Estimates, from a fitted model

For each compound: ML-estimated highest optical phonon frequency [cm⁻¹]; ML-estimated polycrystalline bulk modulus [GPa]
O<sub>13</sub>Ru<sub>4</sub>Ta<sub>2</sub>: 816 252
Ag<sub>3</sub>Cr<sub>2</sub>O<sub>8</sub>Rb: 904 44.6
LaGa3B4O12 (space group R32): 1335 168
K3CoSe3: 287 18.8
RbTiW<sub>2</sub>: 310 48.0
AlHNCl (space group Pnma): 2709 35.2
C<sub>2</sub>N<sub>2</sub>Pt: 2688 27.3
Mn<sub>2</sub>O<sub>4</sub>Zr: 673 146
AlN<sub>4</sub>PZn<sub>2</sub>: 988 196
cubic C<sub>12</sub>La (space group Fm-3m, #225): 1628 171
Zn<sub>0.63</sub>Mn<sub>0.37</sub>SeO<sub>3</sub>: 823 47.6
Br<sub>2</sub>GeLa<sub>2</sub>: 191 28.9
orthorhombic CaH<sub>3</sub>KN<sub>2</sub> (space group Pnma, #62): 3020 29.5
Nb5O4: 553 237
CuI<sub>2</sub>Se<sub>2</sub>Sr<sub>2</sub>: 224 30.5
Hf<sub>0.22</sub>Zr<sub>0.78</sub>SiO<sub>4</sub>: 1019 231
tetragonal NaO<sub>8</sub>ScW<sub>2</sub> (space group I4<sub>1</sub>/a, #88): 917 110
BaEr<sub>3</sub>H<sub>10</sub>InSi: 1388 54
CsI<sub>5</sub>Pb<sub>2</sub>: 116 10.5
Ba<sub>2</sub>N<sub>4</sub>SrW: 871 73
Ba<sub>6</sub>H<sub>9</sub>I<sub>7</sub>Na<sub>2</sub>Pb: 1044 20.2
DyFe₃N₄O₁₂: 1303 69
Er<sub>0.8</sub>Yb<sub>0.2</sub>Ni<sub>0.96</sub>Sb: 208 100
Na<sub>6</sub>P<sub>2</sub>S<sub>20</sub>W<sub>3</sub>Zn<sub>3</sub>: 580 23.7